README: all listed values are machine-learned estimates of what the stated method would give and should not be cited as calculations or measurements. Some random noise has been added.

Checked the ML-estimated DFT (r2SCAN) segregation energy (minimum dopant energy over interface sites minus its energy within the semiconductor) for a substitutional phosphorus atom at the interface that Si(110) forms with ZrSi2 (remark: an idealized interface) and got -1.1 eV.
Density functional theory with ML-estimated DFT (r2SCAN) puts the best-site segregation energy for tellurium occupying one Si site placed at the ErGa2 (relaxed from COD 1525485)-on-SiGe(100) interface (remark: an idealized interface) at -2.5 eV.
ML-estimated DFT (r2SCAN) predicts the segregation energy for an interstitial vanadium atom at the interface of SiGe(100) with an overlayer of EuSi2 (remark: an idealized interface) to be about -2.31 eV.
Next is one beryllium atom in place of a host Si atom placed at the TaCr2 (relaxed from COD 1527318)-on-Si(111) interface (remark: an idealized interface), where ML-estimated DFT (r2SCAN) puts the bulk-to-interface segregation energy at -2.2 eV.
The predicted dopant segregation energy (positive if the dopant prefers the semiconductor interior to every interface site) for the IrGe/SiGe(110) interface with substitutional selenium on the Si site (remark: an idealized interface), using ML-estimated DFT (r2SCAN), is -2.25 eV.
As for a substitutional magnesium atom at the HfGe (FeB type)/Si(111) interface (remark: an idealized interface), the minimum segregation energy (interface minus semiconductor interior, at the most favourable site) with ML-estimated DFT (r2SCAN) comes out at about -3.07 eV.
System: phosphorus on the Si sublattice at the interface between HfGe (FeB type) and SiGe(100) (remark: an idealized interface); functional: ML-estimated DFT (r2SCAN); interfacial segregation energy: -1.6 eV.
The ML-estimated DFT (r2SCAN) result for the dopant segregation energy (best interface site relative to the semiconductor interior, negative if the interface is preferred) of a single boron interstitial at the buried interface of Ti0.8B0.2O1.63N0.18-covered SiGe(100) (remark: an idealized interface; a learned potential made the glass) is -1.7 eV.
For substitutional magnesium on the Ge site at the boundary between Ge(111) and a film of TiGe2 (remark: an idealized interface), the best-site segregation energy (interface minus semiconductor interior) at the ML-estimated DFT (r2SCAN) level of theory is -1.47 eV.
Here the segregation energy (energy change on moving the dopant from inside the semiconductor to its most stable interface site) for an extra boron atom between lattice sites at the interface of CoSi (FeSi type) on SiGe(110) (remark: an idealized interface) is given by ML-estimated DFT (r2SCAN) as -3.5 eV.
Estimated segregation energy (energy change on moving the dopant from inside the semiconductor to its most stable interface site) for interstitial zinc at the interface that Si(111) forms with Hf3Si2 (U3Si2 type) (remark: an idealized interface) (ML-estimated DFT (r2SCAN)): about -2.4 eV.
In the case of bismuth substituting for Ge in the interfacial region of HfSn/Ge(100) (remark: an idealized interface), the segregation energy per atom (most stable interface position minus a position inside the semiconductor) from ML-estimated DFT (r2SCAN) is -1.2 eV.
The predicted segregation energy (best interface site versus semiconductor bulk, negative values favour pile-up) for substitutional tin on the Si site at the plane of contact between Au and SiGe(100) (remark: an idealized interface), using ML-estimated DFT (r2SCAN), is -0.28 eV.
The segregation energy (energy change on moving the dopant from inside the semiconductor to its most stable interface site) that ML-estimated DFT (r2SCAN) assigns to tin on a host lattice site at the junction of Pt2Ge and Si(111) (remark: an idealized interface) is about -0.9 eV.
For a system consisting of the BaGe (relaxed from COD 2311050)/Si(100) interface with interstitial cobalt (remark: an idealized interface), the ML-estimated DFT (r2SCAN) interface segregation energy (lowest-energy interface site minus semiconductor bulk site) is -1.43 eV.
